Learned estimates of DFT results for materials that may not exist (not first-principles results).

Within ML-r²SCAN, Fr$_{2}$Ga$_{4}$O$_{7}$ (P-1) is found to have a tensile modulus of 75 GPa.
Within ML-r²SCAN, GaPdPt$_{4}$Au$_{4}$ (Pmmn) is found to have a tensile modulus of 102 GPa.
Within ML-r²SCAN, Cr$_{3}$BTe$_{3}$S$_{3}$O$_{12}$ (R-3c) is found to have a tensile modulus of 66 GPa.
AlTi$_{3}$N$_{5}$ (Pbam) was studied in ML-r²SCAN, where its tensile modulus equals 360 GPa.
Ho3IrB7 (Cmcm) was studied in ML-r²SCAN, where its tensile modulus equals 352 GPa.
Ca$_{3}$BaSnS$_{5}$ (R3m) was studied in ML-r²SCAN, where its tensile modulus equals 79 GPa.
Be$_{3}$Te$_{2}$S (Imm2) was studied in ML-r²SCAN+rVV10, where its tensile modulus equals 121 GPa.
Ba3AmGa4O12 (P4/mmm) was studied in ML-r²SCAN, where its tensile modulus equals 227 GPa.
Sc2Ti4Zn3Si12 (P3) was studied in ML-r²SCAN, where its tensile modulus equals 193 GPa.
Fr$_{3}$Co$_{5}$Mg$_{3}$F$_{24}$ (Cm) was studied in ML-r²SCAN+U, where its tensile modulus equals 66 GPa.
SrRhTi2 (R-3m) was studied in ML-r²SCAN, where its tensile modulus equals 68 GPa.
Zr$_{3}$Se (Cm) was studied in ML-r²SCAN, where its tensile modulus equals 129 GPa.